Crystal  Space group  System  Functional  Remark  Result
Pt2Sc(001) surface  I41/amd  -  ML-RPBE  -  work function 4.3 eV
Fe(110) on a HfO2(001) (tetragonal zirconia structure) substrate  -  -  ML-r2SCAN+rVV10 with HSE06 band edges  -  electron barrier 1.8 eV
monolayer α-In2Se3 (octahedral In down) contacted by Bi(01-12)  -  -  ML-r2SCAN+rVV10  -  unrelaxed work of separation 0.4 J/m²
Hg0.25Cd0.6875Mg0.0625Te/InGaSb (In fraction 0.875) interface, pseudomorphic on In0.875Ga0.125Sb(001)  -  -  ML-HSE06+SOC  this method failed a lab check  electron barrier from the first layer into the second -0.3 eV
Pt3Pb on CdTe(001)  -  -  ML-r2SCAN with HSE06 band edges  this method failed a lab check  electron barrier 0.4 eV
monolayer MoS2 on RuO2(110)  -  -  ML-r2SCAN+rVV10  -  unrelaxed work of separation 0.4 J/m²
Tl3Sn3As8Ir3Ru2  Cc  Co on Sn's site  ML-r2SCAN with HSE06 band edges  further charges may be stable  transition level above valence band (0/-1) 0.2 eV
In2AlSb3(110) surface  Cmc21  -  an ML model of the study of adsorption in HSE06 (starting from r2SCAN's structures)  -  adsorption energy of CO by HSE06 -0.4 eV
Co2FeAl(110)/Sr3Ti2O7(001)  -  -  ML-r2SCAN+rVV10 with HSE06 band edges  this method failed a lab check  electron barrier 0.5 eV
glassy HfO2-SiO2-La2O3 (molar ratio 74.5:23.5:2)  -  -  ML-r2SCAN+rVV10  a learned potential made the glass  density 7.6 g/cm³
V4N5(001) surface  I4/m  -  ML-r2SCAN  -  adsorption energy of Cl by r2SCAN -0.8 eV
BeAl4S7  C2/m  V(S) migration, path: the easiest  ML-r2SCAN+rVV10 on a learned potential's paths  -  migration barrier 1.3 eV
Cu3Tc9Bi2P14(0001) surface  P3c1  -  ML-RPBE  -  adsorption energy of H by RPBE -0.1 eV
KCuAg6Se6  I-43m  -  ML-r2SCAN+rVV10  -  shear modulus 10 GPa
ZnRh2Se4  Fd-3m  Al incorporated on the Zn sublattice (Al(Zn))  ML-r2SCAN with HSE06 band edges  further charges may be stable  transition level above valence band (+1/0) 1.3 eV
C14H14BrN  P-1  -  ML-r2SCAN, quasi-harmonic to first order  -  mean linear thermal expansion at 300 K by r2SCAN 24 10⁻⁶/K